Surrogate-model predictions

We ran ML-predicted r²SCAN+rVV10 on I4/mcm Ni2B(211) on I4/mmm NbPd3(101) and found that its work of separation W_sep is 4.6 J m⁻².

We ran ML-predicted r²SCAN+rVV10 on Ti₂GaC(0001) deposited on Mg₂NF(101) (remark: this method failed a lab check: work of separation) and found that its work of separation W_sep is 1.4 J m⁻².

We ran ML-predicted r²SCAN+rVV10 on praseodymium dihydride (111) deposited on ScPt₃(100) and found that its work of separation W_sep is 3.2 J m⁻².

When tantalum nitride (10-10) (P-6m2) deposited on orthorhombic strontium zirconate (010) is calculated with ML-predicted r²SCAN+rVV10 (remark: this method failed a lab check: work of separation), the work of separation W_sep is 1.9 J m⁻².